Estimates from a network trained on simulations for known or invented materials:

According to ML-r2SCAN+rVV10, P63/mmc BaAgSb(10-12) on top of Fm-3m TaN(100) (remark: this method failed a lab check) has a work of separation per unit area of 1.06 J m-2. At the ML-r2SCAN+rVV10 level, Fm-3m Cu(100) on top of Cmc21 MoP2(021) (remark: this method failed a lab check) shows a work of separation per unit area of 2.63 J m-2. According to ML-r2SCAN+rVV10, P4/mbm Hf3Ge2(110) on top of Pna21 CdP2(100) (remark: this method failed a lab check) has a work of separation per unit area of 2.34 J m-2. According to ML-r2SCAN+rVV10, Fm-3m Al(100) on Pm-3m LaMg(110) (remark: this method failed a lab check) has a work of separation per unit area of 2.08 J m-2.